These calculated values have been blurred a little, so none is exact.

[approximate r²SCAN+rVV10] The work of separation for I41/amd Sn(100) on Pmmn Cu3Al(100) is about 2.11 J/m².
Result for a GeAsSe(001) [Pnna]/HfO2(001) [P4_2/nmc] stack, approximate r²SCAN+rVV10 level, work of separation: about 1.2 J/m².
For a Mo2C(010) [Pbcn]/BaAl2O4(0001) [P6_322] stack (remark: this method failed a lab check: work of separation), the work of separation at the approximate r²SCAN+rVV10 level of theory is 1.8 J/m².
For a ThP(100) [Fm-3m]/TaN(11-20) [P-62m] stack, approximate r²SCAN+rVV10 gives the work of separation as 1.69 J/m².
Result for P63/mmc BaAgSb(0001) on P-3m1 Ge2Sb2Te5(0001), approximate r²SCAN+rVV10 level, work of separation: 0.3 J/m².
Note on P4/ncc Sr3SiO5(101) on P63mc InN(0001)A: work of separation with approximate r²SCAN+rVV10 is 1.94 J/m².
Turning to a PdAs2(100) [Pa-3]/BaTiO3(210) [P4mm] stack (remark: this method failed a lab check: work of separation), the approximate r²SCAN+rVV10 work of separation amounts to 1.58 J/m².
According to approximate r²SCAN+rVV10, the work of separation for a MgGeN2(010) [Pna2_1]/CaP(10-10) [P-62m] stack equals 1.91 J/m².
